A fitted model's guesses for real and hypothetical materials (not first-principles results).

Formula & Symmetry & Case & Method & Remark & Result \\
\hline
Cu₃VS₄(110) [P4̄3m] with a Ti₃Al(0001) [P6₃/mmc] overlayer & - & - & ML-r²SCAN+rVV10 & this method failed a lab check & work of separation 2.67 J/m² \\
BaCuScS₃ & Cmcm & V_S⁰, S-rich chemical potentials & ML-r2SCAN & - & formation energy 3.75 eV \\